Neural-network predictions for known or invented materials (not first-principles results).

With ML-r²SCAN with hybrid band edges, we obtain for the interface between a-Al0.6Ca0.4O1.3 and Ge7Sn (remark: a learned potential made the glass; this method failed a lab check) a CBO (barrier for electrons) of 3.21 eV.
With ML-HSE06 hybrid DFT, we obtain for Ti3La2O9 (C2/m) an ε∞ of 5.29.
Calculations on amorphous Zn80Ti13In7 oxide with ML-r²SCAN+rVV10 (remark: a learned potential made the glass) yield an E-modulus of 95 GPa.
Calculations on the (11-20) surface of ReN2H (P63mc) with ML-r2SCAN meta-GGA yield a work function φ of 4.62 eV.
With ML-r2SCAN meta-GGA, we obtain for zircon-type ThSiO4 an ε∞ of 3.60.
Calculations on Sr vacancy in SrSnH6 (R-3) with ML-HSE06 hybrid DFT (remark: further charges may be stable) yield a trap level Et − Ev (-1/0) of 1.10 eV.
Calculations on HfLaSbO6 (Pna2_1) with ML-r²SCAN+rVV10 yield a predicted energy gap of 4.21 eV.
Calculations on In0.5625Ga0.4375P/AlAs0.5625P0.4375 on GaAs(001) with ML-HSE06+SOC (remark: this method failed a lab check) yield a CBM of AlAs0.5625P0.4375 relative to In0.5625Ga0.4375P of -0.18 eV.